crystal & space group & case & method & ionization potential [eV] \\
\hline
ordered Cd0.5Mg0.5S(110) surface & Pmc2_1, no. 26 & from the bulk band edges & ML-HSE & 7.00 \\